Estimates, from a fitted model

# ML-estimated thermal conductivity [W/mK]; ML-estimated volume per atom [Å³]; ML-estimated bulk modulus [GPa]; ML-estimated melting point [kelvin]
CuSb2Zn2 | 27.4 21.3 63 852
CoGdO3 | 5.6 10.54 177 2041
As2CoNi | 16.2 13.88 138 1222
SrFBaBiS3 | 0.78 25.3 42.8 1401
Na6Cd2.55Hg0.45P4Se16 (#160) | 0.61 26.2 24.4 825
Fe2Ge8O21Rb4 | 2.12 15.20 71 1338
Mn3Sb2 | 2.77 19.58 43.3 1185
GeLa2O7Sr2 | 1.62 15.28 114 2019
LaNiP | 8.1 19.24 102 1714
AgOSeY | 1.73 18.02 80 1667
FMgO4SbSr2 | 1.54 15.01 79 1552
AgSbO2 | 1.34 16.15 41.8 944
MgSb2Sn | 4.02 33.6 43.9 786
Ba4CaH2O11Ta2 | 1.35 14.56 86 1813
Ba0.6Sr0.4SnO3 | 3.70 13.64 166 2047
AgSi | 23.0 17.46 92 952
C2/c Y7Sc0.96Tm0.04O12 | 6.7 14.48 152 2529
Ba0.72Be0.28Se | 1.28 29.3 42.8 1639
Ir2NaS6Sb | 3.12 20.1 51 1159
Y0.008Pr0.002Mg3.49Sb2 | 1.75 25.9 38.6 1242
CaGa2GeS6 | 1.25 22.0 43.4 1189
MgZn2Sb2 | 2.04 24.0 48.4 1052
BaS3Sn | 1.02 24.7 53 1295
LuOTe2Y | 1.57 24.5 58 1798